# ML estimates for real and hypothetical materials (not first-principles results)

Calculations on La3Ag on amorphous SiO2 with ML-DFT-r2SCAN (remark: a learned potential made the glass) yield an unrelaxed W_ad of 2.78 J m⁻².
Calculations on a Pd3Ca/a-ZrO2 stack with ML-DFT-r2SCAN (remark: a learned potential made the glass) yield an unrelaxed W_ad of 2.22 J m⁻².
Calculations on an OsSr/a-HfO2 stack, interfacial oxygen 7 nm⁻² with ML-DFT-r2SCAN (remark: a learned potential made the glass) yield an unrelaxed W_ad of 2.65 J m⁻².
Calculations on crystalline Sc3WN4 on amorphous HfO2 with 4.5 O/nm² between them with ML-DFT-r2SCAN (remark: a learned potential made the glass) yield an unrelaxed W_ad of 5.10 J m⁻².
Calculations on a crystalline CdBa/a-HfO2 stack, interfacial oxygen 7 nm⁻² with ML-DFT-r2SCAN (remark: a learned potential made the glass) yield an unrelaxed W_ad of 2.92 J m⁻².
Calculations on a crystalline NbRu/a-HfO2 stack with ML-DFT-r2SCAN (remark: a learned potential made the glass) yield an unrelaxed W_ad of 3.18 J m⁻².
With ML-DFT-r2SCAN, we obtain for a NiZr/a-HfO2 stack (remark: a learned potential made the glass) an unrelaxed W_ad of 3.29 J m⁻².
With ML-DFT-r2SCAN, we obtain for Pt3Ca on amorphous Al2O3 with 7 O/nm² between them (remark: a learned potential made the glass) an unrelaxed W_ad of 2.43 J m⁻².
With ML-DFT-r2SCAN, we obtain for a crystalline NbZrN2/a-Al2O3 stack (remark: a learned potential made the glass) an unrelaxed W_ad of 1.16 J m⁻².
Calculations on a crystalline NbTaN2/a-HfO2 stack, interfacial oxygen 2 nm⁻² with ML-DFT-r2SCAN (remark: a learned potential made the glass) yield an unrelaxed W_ad of 4.07 J m⁻².
With ML-DFT-r2SCAN, we obtain for Nb3Si on amorphous HfSiO4 (remark: a learned potential made the glass) an unrelaxed W_ad of 1.56 J m⁻².
With ML-DFT-r2SCAN, we obtain for a largely disordered AlLu/a-Al2O3 stack (remark: a learned potential made the glass) an unrelaxed W_ad of 3.55 J m⁻².
With ML-DFT-r2SCAN, we obtain for a largely disordered SrV/a-Al2O3 stack (remark: a learned potential made the glass) an unrelaxed W_ad of 3.09 J m⁻².
Calculations on BeZr on amorphous HfO2 with ML-DFT-r2SCAN (remark: a learned potential made the glass) yield an unrelaxed W_ad of 3.64 J m⁻².
Calculations on Nb3Au on amorphous SiO2 with ML-DFT-r2SCAN (remark: a learned potential made the glass) yield an unrelaxed W_ad of 1.05 J m⁻².
With ML-DFT-r2SCAN, we obtain for Tc3Ta on amorphous HfO2 (remark: a learned potential made the glass) an unrelaxed W_ad of 2.79 J m⁻².